Machine-learning estimates, not calculations

Compound & Symmetry & System & Functional & Result \\
\hline
cuprite cuprous oxide & - & Si–Si defect pair (SiCu–SiCu) & ML-HSE06 & binding energy (positive if they attract) (between neutral defects) 0.72 eV \\
diamond cubic Si & Fd-3m & Al on Si's site next to interstitial vanadium (V, which isn't a vacancy) & ML-predicted HSE06 & binding energy (positive if they attract) (Al_Si(-1) + vanadium_i(+2) → Al_Si–vanadium_i(+1)) 1.17 eV \\